Calculated results with some random noise added

approximate DFT-HSE06 run on diamond cubic Si (space group Fd-3m), S on Si's site next to Te on Si's site finished: pairing energy (S_Si (q = 0) + Te_Si (q = +1) ⇌ (S_Si-Te_Si) (q = +1), > 0 is attractive) = 2.1 eV
approximate DFT-HSE06 run on HfZrO4 (hafnium zirconate) (space group #7), defect pair of a H interstitial defect and a substitutional Y impurity at the Zr site (H_i–Y_Zr), an ordered alloy finished: pairing energy (neutral defects, > 0 is attractive) = 4.6 eV
approximate DFT-HSE06 run on wurtzite gallium(III) nitride (space group #186), defect pair of a N vacancy and a substitutional C impurity at the Ga site (V_N–C_Ga) (remark: C_Ga–v_N can rearrange into a lower defect) finished: pairing energy (C_Ga (q = +1) + V_N (q = +3) ⇌ (C_Ga-V_N) (q = +4), > 0 is attractive) = 1.58 eV
approximate DFT-HSE06 run on rutile germanium oxide, defect pair of a Ge vacancy and a substitutional Si impurity at the Ge site (V_Ge–Si_Ge) (remark: the host may rearrange around Si_Ge–v_Ge(0); Si_Ge–v_Ge can rearrange into a lower defect; v_Ge(0) can rearrange into a lower defect; the host may rearrange around v_Ge(0); v_Ge can rearrange into a lower defect) finished: pairing energy (Si_Ge (q = 0) + V_Ge (q = 0) ⇌ (Si_Ge-V_Ge) (q = 0), > 0 is attractive) = -0.06 eV
approximate DFT-HSE06 run on monoclinic zirconium oxide (space group #14), defect pair of a substitutional Ta impurity at the Zr site and a substitutional N impurity at the O site (Ta_Zr–N_O) (remark: N_O–Ta_Zr(+6) may not be converged) finished: pairing energy (N_O (q = +5) + Ta_Zr (q = +1) ⇌ (N_O-Ta_Zr) (q = +6), > 0 is attractive) = -1 eV
approximate DFT-HSE06 run on beta-trisilicon tetranitride, defect pair of an O interstitial defect and a substitutional B impurity at the Si site (O_i–B_Si) (remark: B_Si–O_i can rearrange into a lower defect) finished: pairing energy (B_Si (q = -1) + O_i (q = 0) ⇌ (B_Si-O_i) (q = -1), > 0 is attractive) = 0.39 eV
approximate DFT-HSE06 run on monoclinic HfO2 (space group P21/c), C on O's site next to a vacancy of O (remark: C_O–v_O(+8) may not be converged; the host may rearrange around C_O(+6); C_O(+6) may not be converged) finished: pairing energy (C_O (q = +6) + V_O (q = +2) ⇌ (C_O-V_O) (q = +8), > 0 is attractive) = -2.25 eV
approximate DFT-HSE06 run on wurtzite ZnO (space group P63mc), Li on Zn's site next to S on O's site (remark: Li_Zn–S_O(+5) can rearrange into a lower defect; Li_Zn–S_O(+5) may not be converged; a level of Li_Zn(0) may be missing; Li_Zn probably holds its hole too weakly here; the host may rearrange around S_O(+2)) finished: pairing energy (Li_Zn (q = 0) + S_O (q = +2) + 3 h⁺ ⇌ (Li_Zn-S_O) (q = +5), > 0 is attractive) = 3.26 eV
approximate DFT-HSE06 run on zinc-blende gallium(III) arsenide, defect pair of a substitutional Si impurity at the Ga site and antisite As on the Ga sublattice (Si_Ga–As_Ga) finished: pairing energy (neutral defects, > 0 is attractive) = -0.25 eV
approximate DFT-HSE06 run on B3 aluminium arsenide, defect pair of an As vacancy and a substitutional O impurity at the As site (V_As–O_As) (remark: the host may rearrange around O_As–v_As(+2); O_As–v_As can rearrange into a lower defect) finished: pairing energy (O_As (q = +1) + V_As (q = +1) ⇌ (O_As-V_As) (q = +2), > 0 is attractive) = 0.91 eV
approximate DFT-HSE06 run on sphalerite-type cadmium(II) telluride, defect pair of a Te vacancy and a substitutional In impurity at the Cd site (V_Te–In_Cd) finished: pairing energy (In_Cd (q = +1) + V_Te (q = +2) ⇌ (In_Cd-V_Te) (q = +3), > 0 is attractive) = -0.77 eV
approximate DFT-HSE06 run on α-Al2O3 (space group R-3c), Mg on Al's site next to Y on Al's site finished: pairing energy (Fermi level at the valence band maximum, > 0 is attractive) = 0.38 eV
approximate DFT-HSE06 run on rhombohedral LaAlO3 (space group R-3c), Si on Al's site next to a vacancy of O finished: pairing energy (Si_Al (q = +1) + V_O (q = +1) ⇌ (Si_Al-V_O) (q = +2), > 0 is attractive) = -0.09 eV
approximate DFT-HSE06 run on molybdenite (molybdenum(IV) sulfide) (space group #194), defect pair of a S vacancy and a substitutional Se impurity at the S site (V_S–Se_S) finished: pairing energy (neutral defects, > 0 is attractive) = -0.16 eV
approximate DFT-HSE06 run on quartz (silicon dioxide) (space group #154), defect pair of a substitutional P impurity at the Si site and a substitutional Ge impurity at the Si site (P_Si–Ge_Si) finished: pairing energy (Ge_Si (q = 0) + P_Si (q = +1) ⇌ (Ge_Si-P_Si) (q = +1), > 0 is attractive) = 0.18 eV
approximate DFT-HSE06 run on 4H-carborundum, defect pair of a substitutional Al impurity at the Si site and a substitutional Al impurity at the Si site (Al_Si–Al_Si) finished: pairing energy (Al_Si (q = -1) + Al_Si (q = -1) ⇌ (Al_Si-Al_Si) (q = -2), > 0 is attractive) = -0.84 eV